# Learned estimates of DFT results for known or invented materials

ML-r2SCAN+rVV10 gives monoclinic Ta3WSe8 [Cm, no. 8] a plasma energy of 1.65 eV.

ML-r²SCAN gives tetragonal ordered AgMg1.2Zn0.8AlS4 [I-4, no. 82] a G-modulus of 23.1 GPa.